ML estimates.

At the ML-r²SCAN level, Mg3BeO4 [P1, No. 1] shows a vibrational free energy at 298 K of 69 meV/atom.